Surrogate-model predictions

Compound  Theory  Interfacial work of separation [J/m^2]
I4/mcm Fe2B(001) on Fm-3m Co2MnAl(100)  surrogate r²SCAN+rVV10  4.79